A fitted model's guesses:

Calculations on Ba$_{8}$As$_{3}$PBr$_{4}$ (R$\bar{3}$m, rhombohedral) with ML-r2SCAN+rVV10 shifted to the HSE06 gap yield an optical anisotropy Δn in the long-wavelength limit of 0.0232.
With ML-r2SCAN+rVV10 shifted to the HSE06 gap, we obtain for Li11La3PaTe12 (Cc) an optical anisotropy Δn in the long-wavelength limit of 0.034.
Calculations on HfLi$_{8}$S$_{6}$ (R$\bar{3}$, rhombohedral) with ML-r2SCAN shifted to the HSE06 gap yield an optical anisotropy Δn in the long-wavelength limit of 0.0229.
Calculations on MoInSm$_{2}$O$_{6}$ (Pc, monoclinic) with ML-r2SCAN+U shifted to the HSE06 gap yield an optical anisotropy Δn in the long-wavelength limit of 0.053.
With ML-r2SCAN+U shifted to the HSE06 gap, we obtain for LiMnAsS4 (Pnma) an optical anisotropy Δn in the long-wavelength limit of 0.188.
Calculations on ZrSe$_{2}$Cl$_{2}$ (C2/m, monoclinic) with ML-r2SCAN+rVV10 shifted to the HSE06 gap yield an optical anisotropy Δn in the long-wavelength limit of 0.254.
With ML-r2SCAN shifted to the HSE06 gap, we obtain for Na2UHfN4 (P2/m) an optical anisotropy Δn in the long-wavelength limit of 0.55.
With ML-r2SCAN shifted to the HSE06 gap + SOC, we obtain for SrH$_{2}$At (Fmmm, orthorhombic) an optical anisotropy Δn in the long-wavelength limit of 0.045.
Calculations on Ag$_{2}$LiNaCl$_{4}$ (I$\bar{4}$2m, tetragonal) with ML-r2SCAN+rVV10 shifted to the HSE06 gap yield an optical anisotropy Δn in the long-wavelength limit of 0.0144.
With ML-r2SCAN shifted to the HSE06 gap, we obtain for rhombohedral TaAcBa₂O₆ (R3̄) an optical anisotropy Δn in the long-wavelength limit of 0.0192.
Calculations on RhAgRb$_{2}$Br$_{6}$ (P$\bar{3}$m1, trigonal) with ML-r2SCAN+rVV10 shifted to the HSE06 gap yield an optical anisotropy Δn in the long-wavelength limit of 0.030.
With ML-r2SCAN+U+rVV10 shifted to the HSE06 gap, we obtain for FeVRb$_{3}$Cs$_{2}$Br$_{11}$ (P$\bar{4}$m2, tetragonal) an optical anisotropy Δn in the long-wavelength limit of 0.0136.
Calculations on ordered ZnI$_{0.5}$Cl$_{1.5}$ (Pmm2, orthorhombic) with ML-r2SCAN+rVV10 shifted to the HSE06 gap yield an optical anisotropy Δn in the long-wavelength limit of 0.080.
With ML-r2SCAN+U shifted to the HSE06 gap, we obtain for Ti$_{2}$DyNaO$_{6}$ (Imm2, orthorhombic) an optical anisotropy Δn in the long-wavelength limit of 0.047.
Calculations on MoInSrO$_{5}$ (C2/c, monoclinic) with ML-r2SCAN+U shifted to the HSE06 gap yield an optical anisotropy Δn in the long-wavelength limit of 0.246.
With ML-r2SCAN+U+rVV10 shifted to the HSE06 gap, we obtain for MnCaCl4 (C2/m) an optical anisotropy Δn in the long-wavelength limit of 0.046.
With ML-r2SCAN shifted to the HSE06 gap, we obtain for Po4ThO10 (I4/m) an optical anisotropy Δn in the long-wavelength limit of 0.0174.
Calculations on InAuF$_{6}$ (P$\bar{1}$, triclinic) with ML-r2SCAN+U shifted to the HSE06 gap yield an optical anisotropy Δn in the long-wavelength limit of 0.159.
With ML-r2SCAN+U+rVV10 shifted to the HSE06 gap, we obtain for MnBa$_{2}$Br$_{6}$ (P$\bar{3}$1m, trigonal) an optical anisotropy Δn in the long-wavelength limit of 0.039.
With ML-r2SCAN shifted to the HSE06 gap, we obtain for ZnCd$_{2}$S$_{3}$ (Imm2, orthorhombic) an optical anisotropy Δn in the long-wavelength limit of 0.0091.
Calculations on MgNaK$_{3}$Br$_{6}$ (R$\bar{3}$c, rhombohedral) with ML-r2SCAN+rVV10 shifted to the HSE06 gap yield an optical anisotropy Δn in the long-wavelength limit of 0.0038.
With ML-r2SCAN+rVV10 shifted to the HSE06 gap, we obtain for SnCs$_{2}$P$_{2}$S$_{6}$ (P$\bar{3}$m1, trigonal) an optical anisotropy Δn in the long-wavelength limit of 0.271.
Calculations on MoCu$_{3}$Cr$_{4}$Ti$_{3}$O$_{16}$ (Pc, monoclinic) with ML-r2SCAN+U shifted to the HSE06 gap yield an optical anisotropy Δn in the long-wavelength limit of 0.111.
Calculations on KTl2Ca2F7 (I4/mmm) with ML-r2SCAN shifted to the HSE06 gap yield an optical anisotropy Δn in the long-wavelength limit of 0.0108.
Calculations on H$_{35}$C$_{37}$N$_{7}$ (I$\bar{4}$2d, tetragonal) with ML-r2SCAN+rVV10 shifted to the HSE06 gap yield an optical anisotropy Δn in the long-wavelength limit of 0.069.
With ML-r2SCAN+rVV10 shifted to the HSE06 gap, we obtain for C$_{6}$H$_{6}$Cl$_{2}$O (P2$_{1}$/c, monoclinic) an optical anisotropy Δn in the long-wavelength limit of 0.194.
Calculations on RbFe(CO3)2 (Pm) with ML-r2SCAN+U shifted to the HSE06 gap yield an optical anisotropy Δn in the long-wavelength limit of 0.144.
With ML-r2SCAN shifted to the HSE06 gap, we obtain for MnCaSiS$_{4}$ (I222, orthorhombic) an optical anisotropy Δn in the long-wavelength limit of 0.068.
With ML-r2SCAN shifted to the HSE06 gap, we obtain for Na$_{2}$HSeSO$_{5}$F$_{3}$ (P2$_{1}$/c, monoclinic) an optical anisotropy Δn in the long-wavelength limit of 0.069.
Calculations on MoInCa$_{2}$O$_{6}$ (C2/m, monoclinic) with ML-r2SCAN+U shifted to the HSE06 gap yield an optical anisotropy Δn in the long-wavelength limit of 0.086.
Calculations on TcK$_{2}$I$_{4}$Br$_{2}$ (C2/m, monoclinic) with ML-r2SCAN+rVV10 shifted to the HSE06 gap yield an optical anisotropy Δn in the long-wavelength limit of 0.194.
With ML-r2SCAN+rVV10 shifted to the HSE06 gap, we obtain for C$_{16}$H$_{13}$Cl$_{2}$P (P$\bar{1}$, triclinic) an optical anisotropy Δn in the long-wavelength limit of 0.222.